At the ML-HSE06 hybrid DFT level, selenium-site iron (Fe_Se) in Na2PSe3 (P2_12_12_1) (remark: further charges may be stable) shows a donor ionization energy (+/0) of 1.91 eV. At the ML-HSE06 hybrid DFT level, boron-site silicon (Si_B) in BAs (boron monoarsenide) (F-43m) (remark: further charges may be stable) shows a donor ionization energy (+/0) of 0.04 eV. At the ML-HSE06 hybrid DFT level, sulfur-site phosphorus (P_S) in Mg3SeS2 (Immm) (remark: further charges may be stable) shows a donor ionization energy (+/0) of 2.70 eV. At the ML-r²SCAN+rVV10 with HSE06 band edges level, Mo on As's site in InAs (P63mc) (remark: further charges may be stable) shows a donor ionization energy (+/0) of 0.25 eV. According to ML-HSE06 hybrid DFT, a sulfur interstitial (S_i) in AgNiAl2S4 (I-42m) (remark: further charges may be stable) has a donor ionization energy (+/0) of 1.48 eV. According to ML-r²SCAN with HSE06 band edges, antisite boron on the nitrogen sublattice (B_N) in LaB3MoH9N9 (P2_1/c) (remark: further charges may be stable) has a donor ionization energy (+/0) of 2.20 eV. At the ML-HSE06 hybrid DFT level, potassium-site tantalum (Ta_K) in KHF2 (potassium acid fluoride) (I4/mcm) (remark: further charges may be stable) shows a donor ionization energy (+/0) of 2.28 eV. According to ML-HSE06 hybrid DFT, F on O's site in Na14Cd2O9 (P-3) (remark: further charges may be stable) has a donor ionization energy (+/0) of 0.08 eV. According to ML-r²SCAN with HSE06 band edges, oxygen-site fluorine (F_O) in CaBi2O4 (C2/c) (remark: further charges may be stable) has a donor ionization energy (+/0) of 0.39 eV. According to ML-r²SCAN+rVV10 with HSE06 band edges, F on Te's site in BaScAuTe3 (Cmcm) (remark: further charges may be stable) has a donor ionization energy (+/0) of 0.12 eV. At the ML-r²SCAN+rVV10 with HSE06 band edges level, beryllium-site aluminum (Al_Be) in Cd3BeTe4 (I-42m) (remark: further charges may be stable) shows a donor ionization energy (+/0) of 0.01 eV. At the ML-HSE06 hybrid DFT level, an oxygen vacancy (Vac_O) in GaVO2(SeO3)2 (P2_1/c) (remark: further charges may be stable) shows a donor ionization energy (+/0) of 1.78 eV.